Machine-learning estimates for possibly hypothetical materials (not simulated directly):

Within ML-r²SCAN, Th2Fe6Al in C2/m is found to have a lowest plasma frequency of 2.13 eV.